Machine-learning estimates, not calculations

With estimated r2SCAN+rVV10, we obtain for tetragonal Pd4Se (100) on top of trigonal AgScSe2 (10-12) (remark: this method failed a lab check: work of separation) a work of separation of 1.8 J/m².
Calculations on tetragonal TaAs (101) on top of cubic GaSb (110) with estimated r2SCAN+rVV10 (remark: this method failed a lab check: work of separation) yield a work of separation of 1.7 J/m².
With estimated r2SCAN+rVV10, we obtain for Pm-3m SrHg(100) on P63/mmc Pt2Si3(10-10) a work of separation of 2.2 J/m².
With estimated r2SCAN+rVV10, we obtain for trigonal TiSe2 (0001) on top of hexagonal WC (11-20) a work of separation of 1.3 J/m².
With estimated r2SCAN+rVV10, we obtain for hexagonal Nb3S4 (10-10) on top of 4H SiC (10-10) (remark: this method failed a lab check: work of separation) a work of separation of 1.9 J/m².
Calculations on tetragonal TaO2 (100) on top of cubic V3Ge (111) with estimated r2SCAN+rVV10 yield a work of separation of 2.3 J/m².
With estimated r2SCAN+rVV10, we obtain for tetragonal NbIr (101) on top of hexagonal YCu5 (0001) a work of separation of 4 J/m².
With estimated r2SCAN+rVV10, we obtain for cubic ThO2 (110) on top of hexagonal SrAgP (10-10) a work of separation of 0.7 J/m².